amorphous tantalum hafnium barium oxide (Hf/(Ta+Hf+Ba) = 0.24, Ba/(Ta+Hf+Ba) = 0.11) was studied in ML-r2SCAN with HSE06's shift (remark: a learned potential made the glass; this method failed a lab check), where its estimated Tauc gap equals 4.81 eV.
a-Ga–Sb–S (21 at.% Ga, 12 at.% Sb and 67 at.% S) was studied in ML-r2SCAN with HSE06's shift (remark: a learned potential made the glass; this method failed a lab check), where its estimated Tauc gap equals 1.93 eV.
Within ML-r2SCAN with HSE06's shift, amorphous Hf52Sc48 oxynitride with 53% N (remark: a learned potential made the glass; this method failed a lab check) is found to have an estimated Tauc gap of 3.18 eV.
a-Zr–Te–Se (5 at.% Zr, 34 at.% Te and 61 at.% Se) was studied in ML-r2SCAN with HSE06's shift (remark: a learned potential made the glass; this method failed a lab check), where its estimated Tauc gap equals 0.85 eV.
Within ML-r2SCAN with HSE06's shift, amorphous aluminum phosphorus silicon oxide (P/(Al+P+Si) = 0.32, Si/(Al+P+Si) = 0.19) (remark: a learned potential made the glass; this method failed a lab check) is found to have an estimated Tauc gap of 6.89 eV.
amorphous Si16Sn6Se78 was studied in ML-r2SCAN with HSE06's shift (remark: a learned potential made the glass; this method failed a lab check), where its estimated Tauc gap equals 1.51 eV.
Within ML-r2SCAN with HSE06's shift, amorphous hafnium silicon tungsten oxide (Si/(Hf+Si+W) = 0.36, W/(Hf+Si+W) = 0.25) (remark: a learned potential made the glass; this method failed a lab check) is found to have an estimated Tauc gap of 4.39 eV.
Within ML-r2SCAN with HSE06's shift, amorphous silicon phosphorus aluminum yttrium oxide (P/(Si+P+Al+Y) = 0.19, Al/(Si+P+Al+Y) = 0.11, Y/(Si+P+Al+Y) = 0.06) (remark: a learned potential made the glass; this method failed a lab check) is found to have an estimated Tauc gap of 7.07 eV.
amorphous aluminum silicon lanthanum oxide (Si/(Al+Si+La) = 0.23, La/(Al+Si+La) = 0.12) was studied in ML-r2SCAN with HSE06's shift (remark: a learned potential made the glass; this method failed a lab check), where its estimated Tauc gap equals 6.49 eV.
Within ML-r2SCAN with HSE06's shift, amorphous tantalum magnesium germanium oxide (Mg/(Ta+Mg+Ge) = 0.37, Ge/(Ta+Mg+Ge) = 0.15) (remark: a learned potential made the glass; this method failed a lab check) is found to have an estimated Tauc gap of 4.97 eV.
amorphous Mo43Y23Al21Zr13 oxynitride with 16% N was studied in ML-r2SCAN with HSE06's shift (remark: a learned potential made the glass; this method failed a lab check), where its estimated Tauc gap equals 3.61 eV.
a-Ge–As–Te–Se (10 at.% Ge, 5 at.% As, 50 at.% Te and 35 at.% Se) was studied in ML-r2SCAN with HSE06's shift (remark: a learned potential made the glass; this method failed a lab check), where its estimated Tauc gap equals 0.84 eV.
Within ML-r2SCAN with HSE06's shift, amorphous aluminum tellurium oxide (Te/(Al+Te) = 0.28) (remark: a learned potential made the glass; this method failed a lab check) is found to have an estimated Tauc gap of 4.14 eV.
a-Ag–Te–Se (35 at.% Ag, 44 at.% Te and 21 at.% Se) was studied in ML-r2SCAN with HSE06's shift (remark: a learned potential made the glass; this method failed a lab check), where its estimated Tauc gap equals 0.49 eV.
Within ML-r2SCAN with HSE06's shift, amorphous H49Mo26La25 oxide (remark: a learned potential made the glass; this method failed a lab check) is found to have an estimated Tauc gap of 4.21 eV.
a-Ta–As–Sb–Se (22 at.% Ta, 14 at.% As, 17 at.% Sb and 47 at.% Se) was studied in ML-r2SCAN with HSE06's shift (remark: a learned potential made the glass; this method failed a lab check), where its estimated Tauc gap equals 1.45 eV.
Within ML-r2SCAN with HSE06's shift, amorphous K50Si33P8Au9 oxide (remark: a learned potential made the glass; this method failed a lab check) is found to have an estimated Tauc gap of 4.50 eV.
amorphous hafnium zirconium aluminum oxide (Zr/(Hf+Zr+Al) = 0.35, Al/(Hf+Zr+Al) = 0.11) was studied in ML-r2SCAN with HSE06's shift (remark: a learned potential made the glass; this method failed a lab check), where its estimated Tauc gap equals 5.29 eV.
Within ML-r2SCAN with HSE06's shift, a-Si–As–P–Te (36 at.% Si, 25 at.% As, 10 at.% P and 29 at.% Te) (remark: a learned potential made the glass; this method failed a lab check) is found to have an estimated Tauc gap of 0.99 eV.
Within ML-r2SCAN with HSE06's shift, amorphous aluminum boron oxide (Al$_{0.73}$B$_{0.27}$O$_{1.5}$) (remark: a learned potential made the glass; this method failed a lab check) is found to have an estimated Tauc gap of 6.12 eV.
amorphous Al42P28Si20K10 oxide was studied in ML-r2SCAN with HSE06's shift (remark: a learned potential made the glass; this method failed a lab check), where its estimated Tauc gap equals 6.86 eV.
a-Ge–As–Se (5 at.% Ge, 34 at.% As and 61 at.% Se) was studied in ML-r2SCAN with HSE06's shift (remark: a learned potential made the glass; this method failed a lab check), where its estimated Tauc gap equals 1.62 eV.
Within ML-r2SCAN with HSE06's shift, a-HfAlSiON (18.3 at.% Hf, 11.6 at.% Al, 7.5 at.% Si, 50.1 at.% O and 12.5 at.% N) (remark: a learned potential made the glass; this method failed a lab check) is found to have an estimated Tauc gap of 4.41 eV.
amorphous silicon lanthanum phosphorus oxide (La/(Si+La+P) = 0.28, P/(Si+La+P) = 0.02) was studied in ML-r2SCAN with HSE06's shift (remark: a learned potential made the glass; this method failed a lab check), where its estimated Tauc gap equals 6.57 eV.
Within ML-r2SCAN with HSE06's shift, amorphous Sn47Zn43Zr10 oxide (remark: a learned potential made the glass; this method failed a lab check) is found to have an estimated Tauc gap of 2.61 eV.
Within ML-r2SCAN with HSE06's shift, amorphous Mo51Ta49 oxide (remark: a learned potential made the glass; this method failed a lab check) is found to have an estimated Tauc gap of 4.03 eV.
Within ML-r2SCAN with HSE06's shift, amorphous zirconium scandium oxide (Sc/(Zr+Sc) = 0.24) (remark: a learned potential made the glass; this method failed a lab check) is found to have an estimated Tauc gap of 5.13 eV.
Within ML-r2SCAN with HSE06's shift, a-SiWYON (19.7 at.% Si, 12.9 at.% W, 1.4 at.% Y, 38.3 at.% O and 27.8 at.% N) (remark: a learned potential made the glass; this method failed a lab check) is found to have an estimated Tauc gap of 3.44 eV.
Within ML-r2SCAN with HSE06's shift, a-Ta–Ge–Te (41 at.% Ta, 28 at.% Ge and 31 at.% Te) (remark: a learned potential made the glass; this method failed a lab check) is found to have an estimated Tauc gap of 1.76 eV.
Within ML-r2SCAN with HSE06's shift, amorphous Zn33B29Al23Sr15 oxide (remark: a learned potential made the glass; this method failed a lab check) is found to have an estimated Tauc gap of 4.25 eV.
Within ML-r2SCAN with HSE06's shift, amorphous silicon phosphorus boron barium oxide (P/(Si+P+B+Ba) = 0.29, B/(Si+P+B+Ba) = 0.23, Ba/(Si+P+B+Ba) = 0.05) (remark: a learned potential made the glass; this method failed a lab check) is found to have an estimated Tauc gap of 7.46 eV.
amorphous aluminum silicon lutetium oxide (Si/(Al+Si+Lu) = 0.12, Lu/(Al+Si+Lu) = 0.08) was studied in ML-r2SCAN with HSE06's shift (remark: a learned potential made the glass; this method failed a lab check), where its estimated Tauc gap equals 5.81 eV.